Values estimated by a neural network for known or invented materials.

| Crystal | Symmetry | Method | Remark | Highest-frequency Γ mode without LO–TO splitting [cm-1] |
|---|---|---|---|---|
| Eu2HoSbO6 | P-1 | ML-r2SCAN meta-GGA | without LO-TO splitting | 676 |
| gallium antimonate | Cmmm, no. 65 | ML-r2SCAN meta-GGA | without LO-TO splitting | 789 |
| SnMnP2O8 | C2/m, no. 12 | ML-r2SCAN+U | without LO-TO splitting | 1211 |
| NaPb2Sb5O10 | Pmma | ML-r2SCAN meta-GGA | without LO-TO splitting | 720 |
| BaSrMnO4 | I4mm | ML-r2SCAN+U | without LO-TO splitting | 517 |
| Nd3SbO3 | Pm, no. 6 | ML-r2SCAN meta-GGA | without LO-TO splitting | 497 |
| Re2Er2O7 | Fd-3m, no. 227 | ML-PBEsol+U | without LO-TO splitting | 783 |
| LaYO3 | Pnma | ML-r2SCAN+rVV10 | without LO-TO splitting | 625 |
| La2CoPdO6 | R-3 | ML-r2SCAN+U | without LO-TO splitting | 601 |
| CaCoH3 | Pm-3m | ML-r2SCAN meta-GGA | without LO-TO splitting | 1460 |
| CaSr2O3 | Fddd, no. 70 | ML-r2SCAN meta-GGA | without LO-TO splitting | 455 |
| Ir2TiO6 | P21/c, no. 14 | ML-HSE06 hybrid DFT | without LO-TO splitting | 766 |